Surrogate-model predictions

At the surrogate r2SCAN+rVV10 level, Im-3m Cr(100) on Fm-3m Ir2P(100) shows an interface separation energy of 5.58 J m-2.

According to surrogate r2SCAN+rVV10, NiSi(011) with a Pd(111) overlayer (remark: this method has passed no lab check, and failed one on pairs that react) has a work of interfacial separation per unit area of 4.1 J m-2.

According to surrogate r2SCAN+rVV10, Pm-3m YB6(110) on Pm-3m NbO(100) has an interface separation energy of 3.58 J m-2.

According to surrogate r2SCAN+rVV10, TaN-terminated ε-TaN-structured TaN(11−21) with an Ag(001) overlayer (remark: this method has passed no lab check, and failed one on pairs that react) has a work of interfacial separation per unit area of 2 J m-2.

According to surrogate r2SCAN+rVV10, Cu2CdSnS4(001) covered by CaTiO3(100) has an interface separation energy of 0.47 J m-2.

According to surrogate r2SCAN+rVV10, P63/mmc Co(10-10) on F-43m InP(111)B (remark: this method failed a lab check: work of separation) has an interface separation energy of 2.7 J m-2.

At the surrogate r2SCAN+rVV10 level, NaF(100) covered by CsICl2(01-12) shows an interface separation energy of 0.16 J m-2.

According to surrogate r2SCAN+rVV10, K2Te(111) covered by Ti2O(10-10) (remark: this method failed a lab check: work of separation) has an interface separation energy of 1 J m-2.

At the surrogate r2SCAN+rVV10 level, Pt2Ge(11-21) covered by body-centered cubic W(110) shows an interface separation energy of 4.4 J m-2.

According to surrogate r2SCAN+rVV10, K2SiF6(111) covered by CoSi2(111) (remark: this method failed a lab check: work of separation) has an interface separation energy of 0.35 J m-2.

According to surrogate r2SCAN+rVV10, t-ZrO2(001) covered by YZn(100) (remark: this method failed a lab check: work of separation) has an interface separation energy of 2.79 J m-2.

According to surrogate r2SCAN+rVV10, Cmcm ScGe2(001) on P63/mmc NiSb(10-10) has an interface separation energy of 1.41 J m-2.

According to surrogate r2SCAN+rVV10, ThCu2P2(0001) covered by Nb(110) (remark: this method failed a lab check: work of separation) has an interface separation energy of 2.98 J m-2.

According to surrogate r2SCAN+rVV10, CuGaTe2(110) covered by NbPd3(101) (remark: this method failed a lab check: work of separation) has an interface separation energy of 2.47 J m-2.

According to surrogate r2SCAN+rVV10, SrWO4(001) covered by NbP(001) (remark: this method failed a lab check: work of separation) has an interface separation energy of 1.59 J m-2.

At the surrogate r2SCAN+rVV10 level, Fd-3m Bi2Ru2O7(100) on P4/mbm RbAlF4(001) (remark: this method failed a lab check: work of separation) shows an interface separation energy of 0.72 J m-2.

At the surrogate r2SCAN+rVV10 level, PbS(100) covered by Fe(110) (remark: this method failed a lab check: work of separation) shows an interface separation energy of 2.15 J m-2.

At the surrogate r2SCAN+rVV10 level, ZnTe(110) covered by NiAs(10-10) (remark: this method failed a lab check: work of separation) shows an interface separation energy of 0.52 J m-2.

At the surrogate r2SCAN+rVV10 level, CaPtF6(01-12) covered by MgAl2C2(0001) shows an interface separation energy of 2.01 J m-2.

At the surrogate r2SCAN+rVV10 level, RuAl(110) covered by PtGe(001) shows an interface separation energy of 3.06 J m-2.

At the surrogate r2SCAN+rVV10 level, MgRh2O4(110) covered by Ni3Se2(01-12) (remark: this method failed a lab check: work of separation) shows an interface separation energy of 1.94 J m-2.

According to surrogate r2SCAN+rVV10, LaOCl(001) covered by NiMnSb(110) (remark: this method failed a lab check: work of separation) has an interface separation energy of 0.43 J m-2.

At the surrogate r2SCAN+rVV10 level, MgMoN2(10-12) covered by HfH2(101) (remark: this method failed a lab check: work of separation) shows an interface separation energy of 3.04 J m-2.

According to surrogate r2SCAN+rVV10, Ir(001) on MoO3(100) (molybdite structure) (remark: this method failed a lab check: a work of adhesion's change between two substrates) has a work of interfacial separation per unit area of 1.18 J m-2.